Surrogate-model predictions

compound & theory & remark & work of separation [J/m^2] \\
\hline
cubic Mo(110)/hexagonal YGa₂(101̄1) interface & estimated r2SCAN+rVV10 & - & 3.31 \\
monoclinic Ni₃Sn₄(100)/orthorhombic Cu₃Al(021) interface & estimated r2SCAN+rVV10 & - & 2.72 \\
tetragonal WB(112)/cubic RuAl(110) interface & estimated r2SCAN+rVV10 & - & 4.89 \\
C2/m AlNbO4(110) on Fm-3m RbI(110) & estimated r2SCAN+rVV10 & - & 0.58 \\
hexagonal YB₂(112̄0)/rhombohedral CuAlO₂(011̄2) interface & estimated r2SCAN+rVV10 & this method failed a lab check: work of separation & 1.34 \\
cubic ZrW₂(110)/hexagonal NbSe₂(0001) interface & estimated r2SCAN+rVV10 & - & 2.57 \\
Ir(001) on top of S-ended Ti₂SC(0001) (211 MAX structure) & estimated r2SCAN+rVV10 & this method has passed no lab check, and failed one on pairs that react & 2.7 \\
orthorhombic SiSe₂(010)/tetragonal MgSiAs₂(101) interface & estimated r2SCAN+rVV10 & - & 0.31 \\
cubic Ir(100)/cubic CaF₂(110) interface & estimated r2SCAN+rVV10 & this method failed a lab check: work of separation & 0.58 \\
cubic TiC(100)/hexagonal YGa₂(0001) interface & estimated r2SCAN+rVV10 & - & 2.26 \\
orthorhombic Ir₃Si₄(100)/tetragonal FePt(001) interface & estimated r2SCAN+rVV10 & - & 4.25 \\
orthorhombic YScO₃(100)/orthorhombic CaTiO₃(100) interface & estimated r2SCAN+rVV10 & - & 2.99 \\
cubic BaSe(100)/orthorhombic P(010) interface & estimated r2SCAN+rVV10 & - & 0.41 \\
rhombohedral KPrS₂(0001)/trigonal CaMg₂Sb₂(0001) interface & estimated r2SCAN+rVV10 & - & 0.31 \\
Y(0001) on Pd-ended PdCoO2(0001) (delafossite structure) & estimated r2SCAN+rVV10 & this method has passed no lab check, and failed one on pairs that react & 4.99 \\
cubic Rh₂P(100)/tetragonal CoPt(100) interface & estimated r2SCAN+rVV10 & - & 4.22 \\